Calculated results with some random noise added

| crystal | case | theory | binding energy of the complex (positive means attraction) for N_O⁰ + N_O²⁺ → (N_O-N_O)²⁺ [eV] |
|---|---|---|---|
| baddeleyite-type hafnia | N–N defect pair (N_O–N_O) | approximate HSE | 2.99 |